According to ML-r2SCAN+rVV10, non-crystalline 48.1In₂O₃-26.7ZnO-25.2MgO (mol%) (remark: a learned potential made the glass) has a density of 6.21 g/cm³.
At the ML-r2SCAN+U+rVV10 level, orthorhombic CsCr2SbBr6Cl2 [P212121, No. 19] shows a hole mass of 11.8 m_e.
According to ML-DFT-r2SCAN, monoclinic Ta5Be2Ga2B5 [Pm, No. 6] has a phonon-limited resistivity at 300 K of 17.8 μΩ cm.
At the ML-r2SCAN+rVV10 level, monoclinic POCl2F [P21/c, No. 14] (remark: without LO-TO splitting) shows a highest zone-center phonon of 1149 cm⁻¹.
At the ML-DFT-r2SCAN level, tetragonal ZnAu2GeS4 [P-4, No. 81] shows an estimated band gap of 1.84 eV.
According to ML-DFT-r2SCAN, Ag/Zn site exchange in tetragonal TaAg3Zn12 [P4/mmm, No. 123] (charge: 0) has an energy to exchange two nearby atoms of -0.25 eV.
At the ML-DFT-HSE06 level, triclinic Li20Mg10GeV8O36(O2)2 [P1, No. 1] shows a formation energy of -2.47 eV per atom.
According to ML-DFT-r2SCAN, orthorhombic In(SeH)Se(010) surface [Pca21, No. 29] has an ionization energy of 6.04 eV.
At the ML-DFT-PBEsol level, cubic La4Ga3 [I-43d, No. 220] shows an estimated band gap of 0.00 eV.
According to an ML model of a dielectric-dependent hybrid + spin-orbit coupling, the junction between LaScO3 and CaSnO3, strained to PbTiO3 (001) (remark: this method failed a lab check) has an electron barrier from the first layer into the second of -2.11 eV.
According to ML-r2SCAN with HSE06 band edges, an Al_Zn center in monoclinic Zn2Si2SbAs3 [C2, No. 5] (in the growth limit that most favours this defect) (remark: further charges may be stable) has a formation energy with Fermi level in mid gap of 0.65 eV.
According to ML-DFT-r2SCAN, Sr3CaAl8Zn4In4 [Cmcm] has a formation energy of -0.29 eV per atom.